Calculated results with some random noise added

Crystal & Space group & Case & Functional & Remark & Result \\
\hline
β-Ga2O3 & C2/m & C on O's site next to Hf on Ga's site & approximate HSE06 & the host may rearrange around C_O–Hf_Ga(+3); the host may rearrange around C_O–Hf_Ga(+2) & energy of the +3/+2 transition above the valence band top 1.54 eV \\
rutile SnO2 & - & Al_Sn-V_Sn pair carrying total charge -5 & approximate HSE06 & The guest and the vacancy have formal charges of one sign, so they may repel, and be kept together only by the definition & migration enthalpy (in all three dimensions) 1.93 eV \\
α-quartz SiO2 & - & interstitial Li atom in the first coordination shell of the S-on-O substitution & approximate HSE06 & the host may rearrange around S_O–Li_i(-1); the host may rearrange around Li_i(-1) & complex binding energy with E_F at the conduction band's bottom 0.59 eV \\
β-Si3N4 & - & Si at a site normally held by N as a nearest neighbour of the Mg-on-Si substitution & approximate HSE06 & - & fixed-charge binding energy for Mg_Si(0) + Si_N(+1) → Mg_Si–Si_N(+1) 5.91 eV \\